Surrogate-model predictions

BaS3(001) [P-421m] with a Ni3C(10-14) [R-3c] overlayer by ML-r²SCAN+rVV10 (remark: this method failed a lab check: work of separation) => ideal work of separation 2.27 J/m²
Pnma ZrGe(001) on Fd-3m LaNi2(110) by ML-r²SCAN+rVV10 => ideal work of separation 2.76 J/m²
AgLaOS(102) [P4/nmm] with a LaRh2(100) [Fd-3m] overlayer by ML-r²SCAN+rVV10 (remark: this method failed a lab check: work of separation) => ideal work of separation 1.67 J/m²
I4/mmm ZrAl3(101) on P63/mmc Nb2AlC(0001) by ML-r²SCAN+rVV10 => ideal work of separation 3.92 J/m²
LaAlO3(10-14) [R-3c] with an YIr2(110) [Fd-3m] overlayer by ML-r²SCAN+rVV10 (remark: this method failed a lab check: work of separation) => ideal work of separation 1.72 J/m²
P-3m1 Ta2C(0001) on P63/mcm Sc5Ge3(0001) by ML-r²SCAN+rVV10 => ideal work of separation 3.75 J/m²
TaSb2(20-1) [C2/m] with a HfRu(100) [Pm-3m] overlayer by ML-r²SCAN+rVV10 => ideal work of separation 2.96 J/m²
Ni3Se2(10-11) [R32] with a WN(0001) [P-6m2] overlayer by ML-r²SCAN+rVV10 => ideal work of separation 3.09 J/m²
P6/mmm ScB2(11-20) on Pm-3m ScRh3(110) by ML-r²SCAN+rVV10 => ideal work of separation 4.95 J/m²
LiZn(100) [Fd-3m] with a ZrRh3(100) [Pm-3m] overlayer by ML-r²SCAN+rVV10 => ideal work of separation 3.31 J/m²
Fm-3m NiSi2(110) on P-6m2 MoP(10-10) by ML-r²SCAN+rVV10 => ideal work of separation 1.85 J/m²
Be(0001)/Nb2O5(100) stack by ML-r²SCAN+rVV10 (remark: this method failed a lab check: a work of adhesion's change between two substrates) => ideal work of separation 1.23 J/m²
MoO2(10-1) [P21/c] with an Au(111) [Fm-3m] overlayer by ML-r²SCAN+rVV10 => ideal work of separation 0.65 J/m²
Cmc21 MoP2(010) on Pm-3m MgAg(100) by ML-r²SCAN+rVV10 => ideal work of separation 2.07 J/m²
Fm-3m NbN(100) on Pnma TiB(101) by ML-r²SCAN+rVV10 => ideal work of separation 3.44 J/m²
Rh(111) [Fm-3m] with a TmAu(111) [Pm-3m] overlayer by ML-r²SCAN+rVV10 => ideal work of separation 3.8 J/m²
I41md NbAs(101) on Fm-3m Rb2Te(111) by ML-r²SCAN+rVV10 (remark: this method failed a lab check: work of separation) => ideal work of separation 0.28 J/m²
Na3P(0001) [P63/mmc] with a Zr(0001) [P63/mmc] overlayer by ML-r²SCAN+rVV10 (remark: this method failed a lab check: work of separation) => ideal work of separation 0.97 J/m²
PdTe2(0001) [P-3m1] with a Mo5Si3(100) [I4/mcm] overlayer by ML-r²SCAN+rVV10 => ideal work of separation 2.44 J/m²
Fm-3m Pd(111) on R-3m KBiS2(11-20) by ML-r²SCAN+rVV10 (remark: this method failed a lab check: work of separation) => ideal work of separation 1.48 J/m²
AgGaSe2(103) [I-42d] with a TaN(10-10) [P-62m] overlayer by ML-r²SCAN+rVV10 (remark: this method failed a lab check: work of separation) => ideal work of separation 2.28 J/m²
Pt3Sn(111)/ReO3(110) stack by ML-r²SCAN+rVV10 (remark: this method has passed no lab check, and failed one on pairs that react) => ideal work of separation 0.55 J/m²
BaH2(001) [Pnma] with a ZrTe5(010) [Cmcm] overlayer by ML-r²SCAN+rVV10 (remark: this method failed a lab check: work of separation) => ideal work of separation 0.36 J/m²
Pb(001) on MoSi2(110) (molybdenum disilicide structure) by ML-r²SCAN+rVV10 (remark: this method has passed no lab check, and failed one on pairs that react) => ideal work of separation 1.4 J/m²